Approximate values from a learned model for real and hypothetical materials:

Crystal & Symmetry & System & Functional & Remark & Result \\
\hline
Cu2 O3 Zn1 & Pmmn & - & ML-r2SCAN+U+rVV10, with HSE06's ε∞ & - & static dielectric constant κ 12 \\
C3 Hf2 Ti2 & C2/m & - & ML-r²SCAN & - & bulk modulus B_0 196 GPa \\
F6 In1 K3 & P2₁/c & - & ML-r2SCAN+rVV10, averaged at 300 K & - & avg. m_h* 24 m₀ \\
O1 S1 Sn1 & P1̄ & point defect Al(Sn), under the most favorable growth conditions for the defect & ML-r2SCAN with HSE06 band edges & further charges may be stable & E_form (E_F at midgap) 1.6 eV \\
Ca1 Mg3 N4 Si1 & I4₁/a & point defect Eu(Ca) & ML-r2SCAN with HSE06 band edges & further charges may be stable & (0/+1) donor level above the valence band 1.7 eV \\
Pd(001) on MgWO4(010) (wolframite structure) & - & - & ML-r2SCAN+rVV10 with HSE06 band edges & - & φ_Bn 1.3 eV \\
FePt on In2AsP(001) & - & - & ML-r2SCAN with HSE06 band edges & this method failed a lab check & φ_Bn 0.0 eV \\
In2 O6 Sr3 & R3̄c & - & ML-r²SCAN & - & electron band mass 0.3 m₀ \\
GaAs₀.₉₃₇₅P₀.₀₆₂₅/ZnSe heterostructure on a (110) ZnS₀.₅Se₀.₅ substrate & - & - & ML-HSE06 + spin-orbit coupling & this method failed a lab check & band offset CBM(ZnSe) − CBM(GaAs₀.₉₃₇₅P₀.₀₆₂₅) 0.0 eV \\
As2 Ga1 Sc1 & P4̄m2 & temperature: 300 & ML-r²SCAN & - & average lattice thermal conductivity κ_L at 300 K without isotope scattering (Boltzmann transport equation, r2SCAN) 12 W/m·K \\
Cs4 Er2 Ge1 O17 Sb2 Sm2 & P2₁/c & - & ML-r²SCAN & 4f levels left out & predicted bandgap 2.7 eV \\
InS(100) (Pnnm) with a RuAl(110) (Pm3̄m) overlayer & - & - & ML-r2SCAN+rVV10 with HSE06 band edges & this method failed a lab check & φ_Bn 0.1 eV \\